Estimated by a model fitted to DFT

P4/mmm MnGa(001)/P-4m2 Si3Ge(110) [diamond structure (100)] interface by surrogate r2SCAN+rVV10 (remark: this method failed a lab check: work of separation) => ideal work of separation 3.15 J/m²
P6_3/mmc V2GaC(0001)/P-6m2 TaN(10-11) interface by surrogate r2SCAN+rVV10 => ideal work of separation 4.55 J/m²
P-6m2 WN(10-10)/Fm-3m GeTe(100) interface by surrogate r2SCAN+rVV10 (remark: this method failed a lab check: work of separation) => ideal work of separation 0.91 J/m²
Pm-3m Ti3AlC(111)/C2/m Ni3Sn4(100) interface by surrogate r2SCAN+rVV10 => ideal work of separation 3.35 J/m²
F-43m GaAs(100)/Pnnm OsP2(101) interface by surrogate r2SCAN+rVV10 => ideal work of separation 2 J/m²
I4_1md TaAs(001)/I-4 Cu2ZnSnS4(001) interface by surrogate r2SCAN+rVV10 (remark: this method failed a lab check: work of separation) => ideal work of separation 3.25 J/m²
Fm-3m Ca(100)/Pm-3m TlCl(110) interface by surrogate r2SCAN+rVV10 (remark: this method failed a lab check: work of separation) => ideal work of separation 0.99 J/m²
Cmcm Pd3S(001)/Fd-3m TiW(111) [bcc (111)] interface by surrogate r2SCAN+rVV10 => ideal work of separation 5.07 J/m²